{"formula": "non-crystalline Ge–As–Sb–Se (6 at.% Ge, 24 at.% As, 4 at.% Sb and 66 at.% Se)", "xc": "ML-r2SCAN meta-GGA", "remark": "a learned potential made the glass", "εs": 11}
{"formula": "amorphous Co73Si27 oxide", "xc": "ML-r2SCAN meta-GGA", "remark": "a learned potential made the glass", "εs": 10}
{"formula": "non-crystalline Al-Te-O-N (cation ratio Al:Te = 68:32, N/(N+O) = 0.05)", "xc": "ML-r2SCAN meta-GGA", "remark": "a learned potential made the glass", "εs": 11}
{"formula": "non-crystalline BaAlPOx (Ba:Al:P = 64:18:18)", "xc": "ML-r2SCAN meta-GGA", "remark": "a learned potential made the glass", "εs": 13}
{"formula": "non-crystalline In-Sn-Ga-O (cation ratio In:Sn:Ga = 50:34:16)", "xc": "ML-r2SCAN meta-GGA", "remark": "a learned potential made the glass", "εs": 15}
{"formula": "non-crystalline Al-Si-O-N (cation ratio Al:Si = 87:13, N/(N+O) = 0.07)", "xc": "ML-r2SCAN meta-GGA", "remark": "a learned potential made the glass", "εs": 8}
{"formula": "non-crystalline HfPbOx (Hf:Pb = 75:25)", "xc": "ML-r2SCAN meta-GGA", "remark": "a learned potential made the glass", "εs": 21}
{"formula": "amorphous Zn68In27Ga5 oxide", "xc": "ML-r2SCAN meta-GGA", "remark": "a learned potential made the glass", "εs": 14}
{"formula": "amorphous Si59La34P7 oxide", "xc": "ML-r2SCAN meta-GGA", "remark": "a learned potential made the glass", "εs": 10}
{"formula": "amorphous Hf58Ta38Ge4 at 2.691 g/cm³", "xc": "ML-r2SCAN meta-GGA", "remark": "a learned potential made the glass", "εs": 18}
{"formula": "amorphous B72Hf22Co6 oxide", "xc": "ML-r2SCAN meta-GGA", "remark": "a learned potential made the glass", "εs": 6.7}
{"formula": "non-crystalline Si–Se (14 at.% Si and 86 at.% Se)", "xc": "ML-r2SCAN meta-GGA", "remark": "a learned potential made the glass", "εs": 7.0}
{"formula": "non-crystalline As–Se (49 at.% As and 51 at.% Se)", "xc": "ML-r2SCAN meta-GGA", "remark": "a learned potential made the glass", "εs": 12}
{"formula": "non-crystalline Ge–As–Te–Se (25 at.% Ge, 12 at.% As, 48 at.% Te and 15 at.% Se)", "xc": "ML-r2SCAN meta-GGA", "remark": "a learned potential made the glass", "εs": 20}
{"formula": "non-crystalline zinc tungsten gallium oxide (W/(Zn+W+Ga) = 0.13, Ga/(Zn+W+Ga) = 0.09)", "xc": "ML-r2SCAN meta-GGA", "remark": "a learned potential made the glass", "εs": 14}
{"formula": "amorphous Al45P27Hf16La12 oxynitride with 9% N", "xc": "ML-r2SCAN meta-GGA", "remark": "a learned potential made the glass", "εs": 10}